Estimated by a model fitted to DFT

- I-42d CuBSe2(103) on I-42d CuAlS2(103): estimated r²SCAN+rVV10 work per unit area to separate the interface into two free surfaces 1.6 J/m2
- palladium(001) on top of TiSi-terminated pentatitanium trisilicide (101̄1): estimated r²SCAN+rVV10 (remark: this method has passed no lab check, and failed one on pairs that react) reversible work per unit area to separate the interface into two free surfaces 4.6 J/m2
- Ti₃O(0001) grown on trigonal germanium dioxide (101̄0): estimated r²SCAN+rVV10 (remark: this method failed a lab check: work of separation) work per unit area to separate the interface into two free surfaces 4.6 J/m2
- C2/m CuAl(11-2) on Cmcm VB(111): estimated r²SCAN+rVV10 work per unit area to separate the interface into two free surfaces 3.2 J/m2
- platinum(110) grown on VTc(110): estimated r²SCAN+rVV10 work per unit area to separate the interface into two free surfaces 5.3 J/m2
- sodium chloride (110) grown on Bi₂GeTe₄(0001): estimated r²SCAN+rVV10 work per unit area to separate the interface into two free surfaces 0.2 J/m2
- I4/mmm Sm2O2Te(102) on Fm-3m AgCl(100): estimated r²SCAN+rVV10 work per unit area to separate the interface into two free surfaces 0.9 J/m2
- nickel(100) grown on zinc telluride (110): estimated r²SCAN+rVV10 (remark: this method failed a lab check: work of separation) work per unit area to separate the interface into two free surfaces 1.8 J/m2